| formula | space group | case | method | ionization potential [eV] |
|---|---|---|---|---|
| GeBeS2(1 2 0) surface | Pmc21 | from the bulk band edges | ML-HSE06 hybrid DFT | 5.7 |
| AgZn2InS4(0 1 0) surface | Pmn21 | from the bulk band edges | ML-r2SCAN meta-GGA | 6.1 |
| AlSiAs | Pmn21 | (010) surface, from the bulk band edges | ML-r2SCAN meta-GGA | 5.1 |
| ZnGa4Sb4Te(11-23) surface | R3m | from the bulk band edges | ML-r²SCAN+rVV10 | 4.6 |
| NaAlO2(10-14) surface | R-3m | from the bulk band edges | ML-HSE06 hybrid DFT | 6.1 |
| Nb2Tl9AsSe11(0 0 1) surface | Pnma | from the bulk band edges | ML-HSE06 hybrid DFT | 5.2 |
| Zn(BF4)2 | C2/c | (11-1) surface, from the bulk band edges | ML-r²SCAN+rVV10 | 10.7 |
| Ra2SrIn2O6 | I4/mmm | (001) surface, from the bulk band edges | ML-HSE06 hybrid DFT | 4.6 |